Surrogate-model predictions

* 2H-WS2 (P63/mmc), Br on S's site next to interstitial Cl: surrogate HSE06 binding energy (positive if they attract) (between neutral defects) 0.93 eV
* β-Ga2O3, K_i defect immediately neighbouring Nb substituting for Ga: ML-HSE06 (remark: shallow levels aren't counted) CBM-referenced depth of ε(+3/+2) 1.72 eV